Estimates, from a fitted model

# ML-estimated refractive index; ML-estimated formation energy [eV/atom]; ML-estimated linear thermal expansivity [10⁻⁶/K]
LuY<sub>2</sub>ClO<sub>4</sub> 1.89, -3.73, 9
CuH<sub>4</sub>Sr<sub>2</sub>(IO<sub>2</sub>)<sub>2</sub> 1.85, -1.66, 17
TlInPd<sub>2</sub>S<sub>6</sub> 3.17, -0.42, 12
SrSe0.25W0.75O4 1.86, -2.59, 13
CuCl<sub>2</sub>O<sub>4</sub> 1.86, -0.22, 26
rubidium copper trifluoride 1.61, -2.39, 20
RbFePHO<sub>5</sub> 1.76, -2.08, 13
H<sub>4</sub>BrNO<sub>4</sub> 1.60, -0.30, 36
Tb3Bi5O12 2.31, -2.25, 10
Rb<sub>2</sub>Sr<sub>2</sub>W<sub>2</sub>S<sub>3</sub>O<sub>18</sub> 1.72, -2.21, 16
Pb<sub>0.4644</sub>Ba<sub>0.0516</sub>Cd<sub>0.398</sub>Sr<sub>0.085</sub>F<sub>2</sub> (Fm-3m, No. 225) 1.68, -2.62, 22
Na2Mg2(SO4)3 1.54, -2.16, 18
NaPdF<sub>3</sub> 1.68, -2.13, 21
H1.96Cl0.04 1.22, 0.05, 45
Sr<sub>0.0203</sub>Hf<sub>0.029</sub>Mg<sub>0.0087</sub>Al<sub>0.942</sub>N 2.15, -1.62, 4.2
Ba<sub>0.2</sub>Ca<sub>0.8</sub>CO<sub>3</sub> 1.64, -2.52, 20
Li2TiGe0.4Si0.6O5 1.86, -2.83, 11
LaFe0.94Nb0.06AsO 3.96, -2.00, 13
Na<sub>3</sub>MnVCO<sub>7</sub> 1.72, -2.14, 18
Ba<sub>2</sub>BeMoO<sub>6</sub> 2.21, -2.85, 11
Rb<sub>4</sub>HfS<sub>4</sub> 1.86, -1.60, 27
scandium iodide 2.30, -1.40, 25
Zn2SiAg2O5 1.91, -1.68, 5.0
Ba<sub>2</sub>TmSbO<sub>6</sub> 1.97, -3.07, 8